# Output of a DFT surrogate (not first-principles results)

[ML-r²SCAN+rVV10] ZnMgSe2 [P-4m2], calculated at 300 K: frequency below which heat is carried (50%) = 47.3 cm-1
[ML-DFT-r2SCAN] gallium iodate [P6_3]: hole Frohlich coupling = 8.1
[ML-r²SCAN and r²SCAN+rVV10] TbCsSiS4 [P2_12_12_1]: electronic polarisability = 23.2 Å³ per formula unit
[ML-DFT-r2SCAN] Al5CsSe8 [F-43m]: largest harvesting figure = 0.21 GPa
[ML-DFT-r2SCAN] Ni3SrSi2 [P6_3/mmc]: universal anisotropy index = 1.08
[ML-r²SCAN, against HSE06's band edges] ScBiS3 [R3c], S vacancy defect: defect's deepest level, from the nearer band edge = 0.75 eV
[ML-r²SCAN+U] RuSnCrO6 [C2/c]: magnetisation = 0.039 T
[ML-r²SCAN+rVV10] NaGeP [P6_3mc]: estimated least direct gap = 1.65 eV